Sc3BSe6 (100) (Cmc21) was studied in ML-r2SCAN+rVV10, where its surface energy equals 0.54 J m-2.
Tl4O4C (101) (Cm) was studied in ML-DFT-r2SCAN, where its surface energy equals 0.17 J m-2.
Within ML-r2SCAN+rVV10, the (301) surface of Mg2CdSr2Se5 (Imm2) is found to have a surface energy of 0.63 J m-2.
Within ML-DFT-r2SCAN, the (10-2) surface of Zn2Mg3Te5 (C2) is found to have a surface energy of 0.35 J m-2.